Estimated by a model fitted to DFT

[ML-estimated HSE06] α-Al2O3 [R-3c], nearest-neighbor pair of substitutional niobium on the aluminum sublattice and magnesium in place of one aluminum atom: fixed-charge binding energy (q = 0) = 0.56 eV
[ML-predicted r2SCAN] crystalline InGaZnO4, with Ga and Zn ordered in rows, Re_int carrying total charge +3: diffusion barrier = 1.38 eV
[ML-HSE06] α-quartz SiO2, Ca_Si-Na_i complex: energy gain upon Ca_Si(-2) + Na_i(+1) → Ca_Si–Na_i(-1) = 2.64 eV
[ML-HSE06] quartz-type GeO2, one Ga atom in place of a host Ge atom directly beside K substituting for Ge: complex binding energy, Ga_Ge(-1) + K_Ge(-2) → Ga_Ge–K_Ge(-3) = -0.41 eV
[ML-predicted r2SCAN] InP [F-43m], migration of interstitial Al, zinc-blende, charge +3: migration barrier = 1.41 eV
[ML-predicted HSE06] rock-salt MgO, C_Mg-Ti_Mg complex: energy gain upon C_Mg(+2) + Ti_Mg(+1) → C_Mg–Ti_Mg(+3) = 0.07 eV
[ML-HSE06] polar orthorhombic HfO2, C_Hf substitution next to substitutional W on the Hf sublattice (remark: shallow levels aren't counted): ε(+1/0) measured down from the conduction band edge = 2.44 eV
[ML-predicted HSE06] diamond (C), Pd in place of one C atom next to a Zn atom occupying a C site: energy released by the reaction Pd_C(0) + Zn_C(0) → Pd_C–Zn_C(0) = 5.65 eV
[ML-HSE06] h-BN [P63/mmc], interstitial Cu next to interstitial H: binding energy of the pair in charge state +1 = 1.73 eV
[ML-estimated HSE06] monoclinic ZrO2 [P21/c], Mg_Zr substitutional defect in the first coordination shell of the V_Zr defect: binding energy in the neutral charge state = 1.14 eV
[ML-predicted HSE06] silicon, nearest-neighbor pair of an extra, interstitial Si atom and substitutional Mo on the Si sublattice: fixed-charge binding energy (q = 0) = 2.16 eV
[ML-predicted HSE06] wurtzite GaN, Mg_Ga-Cu_i pair (remark: shallow levels aren't counted): +1/0 level, VBM-referenced = 1.2 eV